Surrogate-model predictions for possibly hypothetical materials (not simulated directly)

## ScMgZr (space group P4/nmm)
ML-DFT-r2SCAN results
ΔH$_f$: -0.01 eV per atom

## GaInSiTeSe (space group P3m1, #156)
ML-r2SCAN+rVV10 results
ΔH$_f$: -0.36 eV per atom

## LiNiFeHfO5 (space group R-3m)
ML-r2SCAN+U results
ΔH$_f$: -2.37 eV per atom

## ScZr$_4$C$_2$N$_2$ (space group Pmma, #51)
ML-DFT-r2SCAN results
ΔH$_f$: -1.41 eV per atom